Values estimated by a neural network for known or invented materials (not calculations).

[ML-r²SCAN+rVV10] O12 Si3 W2 (100) surface (space group P213, no. 198), from the bulk band edges: ionization energy = 9.15 eV
[ML-HSE06 + SOC] Cd0.8125Mg0.1875Se/Zn0.625Mg0.375Se on GaSb(001) (remark: this method failed a lab check): hole barrier from the first layer into the second = -0.07 eV
[ML-r2SCAN meta-GGA] stack with a mixed oxide of lanthanum (75%) and terbium (25%) between amorphous SiO2 and amorphous HfO2 (remark: a learned potential made the glass; this method failed a lab check; the HfO2 is largely crystalline): threshold shift = -0.594 V
[ML-r2SCAN meta-GGA] Au5 Mn3 (space group Cmmm, no. 65), Mn/Au site exchange, charge: 0: energy to exchange two nearby atoms = 0.28 eV
[ML-r2SCAN meta-GGA] Ba1 Ga1 O5 Ta1 (space group C2/c, no. 15), 300 K: isotopically pure lattice thermal conductivity = 4.7 W/(m K)
[ML-r2SCAN meta-GGA] Au1 Cu1 Gd1 Mg5 (space group P-1, no. 2): shear modulus = 25.8 GPa
[ML-r2SCAN meta-GGA] LaAg2BiS4 (space group P21/c), (102) surface: ionization energy = 5.07 eV
[ML-r2SCAN meta-GGA] Ge13 Nb2 Zr13 (space group P6/mmm, no. 191) (remark: without LO-TO splitting): highest zone-center phonon frequency = 303 cm-1